These calculated values have been blurred a little, so none is exact

ordered Hf<sub>0.5</sub>Zr<sub>0.5</sub>O<sub>2</sub> (space group No. 7), F dopant on an O site paired with a Sc dopant on a Hf site (FO–ScHf), alloy with ordered site occupancy; approximate HSE06; (0/−1) thermodynamic transition level below the conduction band edge: 0.26 eV
tetragonal GeO<sub>2</sub>, F dopant on an O site paired with an O vacancy (FO–VO); approximate HSE06; (+3/+1) thermodynamic transition level below the conduction band edge: 1.53 eV